amorphous (SiO2)0.85(MgO)0.114(Sc2O3)0.036 was studied in ML-r2SCAN (remark: a learned potential made the glass), where its estimated gap with tail states equals 4.50 eV. Within ML-r2SCAN, amorphous 38SiO2·32TiO2·23GeO2·7BaO (remark: a learned potential made the glass) is found to have a static dielectric constant of 8.6. La2RuZn6 (space group C2/m) was studied in ML-r2SCAN, where its energy of formation equals -0.30 eV/atom. Within ML-r2SCAN+rVV10 with HSE06 band edges, a Cr(110) coating on YF3(001) is found to have an electron barrier of 3.56 eV. The (01-1) face of triclinic NaO7RbS2 (space group P-1) was studied in ML-r2SCAN+rVV10, where its ionization energy equals 7.35 eV. The (10-14) surface of MgTe(CO3)2 (space group R-3) (from the bulk band edges) was studied in ML-r2SCAN+U, where its ionization energy equals 6.53 eV. Within ML-r2SCAN+rVV10, a TaSi2(10-10)/BaPd(010) junction, fit 2 (remark: this method failed a lab check) is found to have a work of separation of 1.84 J/m². The (11-20) face of hexagonal AuDy2In2O (space group P-62m) was studied in ML-r2SCAN, where its work function equals 3.61 eV. The (113) face of monoclinic Be3Pd8 (space group C2/m) was studied in an ML model of the study of adsorption in HSE06 (starting from r2SCAN+rVV10's structures), where its adsorption energy of O by HSE06 equals 0.15 eV. Within ML-r2SCAN, trigonal As4Ca3Co2Cu2 (space group P-3m1) is found to have a plasma frequency of 2.02 eV. Within ML-r2SCAN+rVV10, a Ca2N contact to single-layer GaTe is found to have a unrelaxed work of separation of 1.48 J/m². Within ML-PBEsol, monoclinic Pd5Tc (space group C2/m) is found to have a phonon-limited resistivity at 300 K of 30.2 μΩ cm. Within ML-r2SCAN+rVV10 with HSE06 band edges, a Pd(001) coating on Nb2O5(111) is found to have an electron barrier of 0.92 eV. A neutral missing oxygen atom in tetragonal Ca11O18SSi4 (space group I4/mmm) (O-rich chemical potentials) was studied in ML-r2SCAN, where its defect formation energy equals 6.29 eV. Within ML-r2SCAN, an isolated Zn solute atom in cubic W (space group Im-3m) is found to have a heat of solution from its element of 1.23 eV. The (10-10) face of hexagonal ClNa (space group P63mc) was studied in ML-r2SCAN+rVV10, where its ionization energy equals 7.06 eV.